Surrogate-model predictions

crystal & space group & system & method & result \\
\hline
zinc-blende ZnTe & - & mobile interstitial Pd carrying total charge 0 & ML-r2SCAN & migration barrier 0.34 eV \\
GaAs & F-43m & Cl migration by the vacancy mechanism, zinc-blende, on As's site, paired with a vacancy of As, charge +1 & surrogate HSE06 & migration barrier 2.69 eV \\
In2O3 & - & Sr substituting In and migrating via a In vacancy, q = -4, bixbyite & ML-estimated r2SCAN & diffusion barrier 2.39 eV \\
CaF2 & - & +1 state of Au_i, fluorite-type & ML-predicted r2SCAN & migration enthalpy 1.27 eV \\
rutile GeO2 & - & diffusing Sb interstitials carrying total charge +5 & surrogate r2SCAN & migration enthalpy 2.1 eV \\
Y2O3 & Ia-3 & mobile interstitial Sr carrying total charge +2, bixbyite & estimated r2SCAN & diffusion barrier 1.75 eV \\
zinc-blende BAs & F$\bar{4}$3m, #216 & interstitial vanadium diffusion, q=+1 & estimated HSE & migration barrier 2.29 eV \\